# Learned estimates of DFT results for possibly hypothetical materials (not first-principles results)

ML-r2SCAN meta-GGA gives the La_C–C_La double antisite in C54La7 (P-31m) (charge: 0) an energy required to interchange two atoms on nearby lattice sites of 7.3 eV.
ML-r2SCAN meta-GGA predicts that Ir and Mo on each other's sites in Sr3Zn6MoIr9 (R-3) (charge: 0) has an energy required to interchange two atoms on nearby lattice sites of 0.7 eV.
ML-r2SCAN meta-GGA predicts that the C_Ni–Ni_C double antisite in C2NaNi (Amm2) (charge: 0) has an energy required to interchange two atoms on nearby lattice sites of 3.4 eV.
ML-r²SCAN+rVV10 gives the Cr_Cu–Cu_Cr double antisite in Cr5CuSe8 (Pmmn) (charge: 0) an energy required to interchange two atoms on nearby lattice sites of 1.4 eV.
ML-r2SCAN meta-GGA gives the Ga_Zr–Zr_Ga double antisite in ordered Hf0.5Zr0.5InGa (I4/mcm) (charge: 0) an energy required to interchange two atoms on nearby lattice sites of 1.9 eV.
ML-r2SCAN meta-GGA predicts that Zr and Y on each other's sites in Y2ZrO5 (Pnma) (charge: 0) has an energy required to interchange two atoms on nearby lattice sites of 1.0 eV.
ML-r2SCAN meta-GGA gives the Rh_Si–Si_Rh double antisite in Ge9Nd8Pd3RhSi3 (Pm) (charge: 0) an energy required to interchange two atoms on nearby lattice sites of 0.7 eV.
ML-r²SCAN+rVV10 gives the Al_Sr–Sr_Al double antisite in Al2As2Sr (P63/mmc) (charge: 0) an energy required to interchange two atoms on nearby lattice sites of 3.3 eV.
ML-r2SCAN meta-GGA gives the B_Si–Si_B double antisite in B4Fr2O9Si (C2) (charge: 0) an energy required to interchange two atoms on nearby lattice sites of 0.9 eV.
ML-r2SCAN meta-GGA gives the Cu_Sn–Sn_Cu double antisite in CuO7Sn2Sr2 (P-421m) (charge: 0) an energy required to interchange two atoms on nearby lattice sites of 1.0 eV.
ML-r2SCAN meta-GGA gives the C_N–N_C double antisite in C12H17NO3 (P-1) (charge: 0) an energy required to interchange two atoms on nearby lattice sites of 1.2 eV.
ML-r2SCAN meta-GGA predicts that the Rh_Eu–Eu_Rh double antisite in B2EuNRh2 (I4/mmm) (charge: 0) has an energy required to interchange two atoms on nearby lattice sites of 5.6 eV.
ML-r2SCAN meta-GGA gives the Sr_La–La_Sr double antisite in Al4La3O12Sr (Im-3m) (charge: 0) an energy required to interchange two atoms on nearby lattice sites of 0.2 eV.
ML-r2SCAN meta-GGA gives Sr and Au on each other's sites in SrNi3Au2 (P6/mmm) (charge: 0) an energy required to interchange two atoms on nearby lattice sites of 3.4 eV.
ML-r2SCAN meta-GGA gives the Mg_Sc–Sc_Mg double antisite in MgRu2Sc3 (P4/mmm) (charge: 0) an energy required to interchange two atoms on nearby lattice sites of 1.0 eV.
ML-r2SCAN meta-GGA gives the Ge_Pt–Pt_Ge double antisite in CaGe2Pt (Immm) (charge: 0) an energy required to interchange two atoms on nearby lattice sites of 1.5 eV.
ML-r2SCAN meta-GGA gives the Ga_Bi–Bi_Ga double antisite in Bi3GaZr5 (P63/mcm) (charge: 0) an energy required to interchange two atoms on nearby lattice sites of 1.0 eV.
ML-r2SCAN meta-GGA predicts that the Cu_Pt–Pt_Cu double antisite in CuF6Pt (P-1) (charge: 0) has an energy required to interchange two atoms on nearby lattice sites of 1.8 eV.
ML-r2SCAN meta-GGA gives the P_Tb–Tb_P double antisite in xenotime O4PTb (charge: 0) an energy required to interchange two atoms on nearby lattice sites of 8.4 eV.
ML-r2SCAN meta-GGA gives the K_U–U_K double antisite in K2Pd2S4U (C2/m) (charge: 0) an energy required to interchange two atoms on nearby lattice sites of 2.3 eV.
ML-r2SCAN meta-GGA gives Ga and Ti on each other's sites in LaTi2Ga2 (P4/nmm) (charge: 0) an energy required to interchange two atoms on nearby lattice sites of 1.3 eV.
ML-r2SCAN meta-GGA gives the Al_Ru–Ru_Al double antisite in Al5Ru2 (P63/mmc) (charge: 0) an energy required to interchange two atoms on nearby lattice sites of 1.9 eV.
ML-r2SCAN meta-GGA gives the Sb_Nb–Nb_Sb double antisite in Nb3Sb (Pm-3n) (charge: 0) an energy required to interchange two atoms on nearby lattice sites of 2.5 eV.
ML-r2SCAN meta-GGA predicts that the Ni_Sn–Sn_Ni double antisite in AgNi4Sn (F-43m) (charge: 0) has an energy required to interchange two atoms on nearby lattice sites of 1.1 eV.
ML-r2SCAN meta-GGA gives the Mg_Ni–Ni_Mg double antisite in MgNiRhSc (P4mm) (charge: 0) an energy required to interchange two atoms on nearby lattice sites of 1.2 eV.
ML-r2SCAN meta-GGA predicts that the Fe_P–P_Fe double antisite in Fe3P (I-4) (charge: 0) has an energy required to interchange two atoms on nearby lattice sites of 2.2 eV.
ML-r2SCAN meta-GGA gives the Nb_Pd–Pd_Nb double antisite in GeNbPd (Pnma) (charge: 0) an energy required to interchange two atoms on nearby lattice sites of 1.2 eV.
ML-r²SCAN+U gives the Se_P–P_Se double antisite in O9P2Se2 (Cc) (charge: 0) an energy required to interchange two atoms on nearby lattice sites of 2.4 eV.
ML-r2SCAN meta-GGA predicts that the Al_Ge–Ge_Al double antisite in AlGePd (P4/nmm) (charge: 0) has an energy required to interchange two atoms on nearby lattice sites of 0.5 eV.
ML-r2SCAN meta-GGA gives the Mg_Sc–Sc_Mg double antisite in Ga5MgSc4 (P4/mmm) (charge: 0) an energy required to interchange two atoms on nearby lattice sites of 0.0 eV.
ML-r2SCAN meta-GGA gives the Pb_Bi–Bi_Pb double antisite in Bi3Pb (Im-3m) (charge: 0) an energy required to interchange two atoms on nearby lattice sites of 0.1 eV.
ML-r2SCAN meta-GGA predicts that Pd and Ti on each other's sites in TiGe3Pd4O16 (C2) (charge: 0) has an energy required to interchange two atoms on nearby lattice sites of 0.0 eV.